ScInPd6 (P4/mmm) / ML-DFT (r2SCAN) / energy of the lowest-lying plasmon 9.3 eV
orthorhombic Ta₆AlC₄ (Cmcm, No. 63) / ML-DFT (r2SCAN) / energy of the lowest-lying plasmon 23.0 eV
triclinic CaHo₂Ga₂ (P1, No. 1) / ML-DFT (r2SCAN) / energy of the lowest-lying plasmon 12.9 eV
In3Au2S4 (C2/m) / ML-DFT (r2SCAN) / energy of the lowest-lying plasmon 14.8 eV
orthorhombic Li₄ZnGa₂ (Cmcm, No. 63) / ML-DFT (r2SCAN) / energy of the lowest-lying plasmon 11.9 eV
orthorhombic La₂Mg₄CoCu (Amm2, No. 38) / ML-DFT (r2SCAN) / energy of the lowest-lying plasmon 11.4 eV
rhombohedral BiMoO₃ (R3m, No. 160) / ML-r²SCAN+rVV10 / energy of the lowest-lying plasmon 4.9 eV
cubic Ca₃Ir₄Mg₄ (I-43m, No. 217) / ML-DFT (r2SCAN) / energy of the lowest-lying plasmon 10.6 eV
tetragonal YRh₅InAs₂ (P4/mmm, No. 123) / ML-DFT (r2SCAN) / energy of the lowest-lying plasmon 16.0 eV
Sr4PtAg3 (Pmm2) / ML-DFT (r2SCAN) / energy of the lowest-lying plasmon 6.4 eV
tetragonal Hf₃Nb₄ (I4/mmm, No. 139) / ML-DFT (r2SCAN) / energy of the lowest-lying plasmon 14.1 eV
cubic TiZnNbPd (F-43m, No. 216) / ML-DFT (r2SCAN) / energy of the lowest-lying plasmon 14.1 eV